Predictions of a model fitted to DFT for real and hypothetical materials (not calculations).

compound; space group; functional; remark; minimum lattice contribution to the thermal conductivity [W m-1 K-1]
AlGaAs2O8; Pmn21; ML-r²SCAN; -; 1.85
MoSi; #63; ML-r²SCAN; probably metallic, and in good metals electrons carry most of the heat; 1.49
Mn8SbAs3; #74; ML-r²SCAN; probably metallic, and in good metals electrons carry most of the heat; 0.714
AgCdS2; #166; ML-r²SCAN; probably metallic, and in good metals electrons carry most of the heat; 0.637
Ba2Al10CuAu3; #147; ML-r²SCAN; probably metallic, and in good metals electrons carry most of the heat; 0.704
Sc2Ni3P4; #115; ML-r²SCAN; probably metallic, and in good metals electrons carry most of the heat; 1.44
Fr2Ag2GeS4; Fddd; ML-r²SCAN; -; 0.313
MgIn2Zn3Si2; #156; ML-r²SCAN; probably metallic, and in good metals electrons carry most of the heat; 0.630
MgPdCrTe3; P21/m; ML-r2SCAN+rVV10; probably metallic, and in good metals electrons carry most of the heat; 0.420
CrMn5Ru2; #5; ML-r²SCAN; probably metallic, and in good metals electrons carry most of the heat; 1.07
Sc5Pd4Zn; P4/mmm; ML-r²SCAN; probably metallic, and in good metals electrons carry most of the heat; 0.814
Ca2PdZn3Ga4; #115; ML-r²SCAN; probably metallic, and in good metals electrons carry most of the heat; 0.682